Surrogate-model predictions for materials that may not exist (not first-principles results).

Calculations on amorphous Fe68Mo12B20 (at.%) with ML-r2SCAN meta-GGA (remark: a learned potential made the glass) yield a formation energy of 0.08 eV/atom. With ML-r2SCAN+rVV10, we obtain for amorphous Ag81Sn10Zn9 oxide (remark: a learned potential made the glass) a formation energy of -0.73 eV/atom. With ML-r2SCAN+rVV10, we obtain for amorphous (Ga2O3)0.382(Na2O)0.203(ZnO)0.374(In2O3)0.041 (remark: a learned potential made the glass) a formation energy of -1.89 eV/atom. Calculations on amorphous Ge43Si9As10Se38 (at.%) with ML-r2SCAN+rVV10 (remark: a learned potential made the glass) yield a formation energy of -0.08 eV/atom.